Predictions of a model fitted to DFT for possibly hypothetical materials (not simulated directly):

Q: What does ML-r²SCAN+U give for LiFeF3 (R3c)?
A: The shear elastic modulus is 31.1 GPa.

Task: estimate the ML-r²SCAN+rVV10 result for Cd<sub>2</sub>K<sub>13</sub> (#2).
Answer: shear elastic modulus 3.60 GPa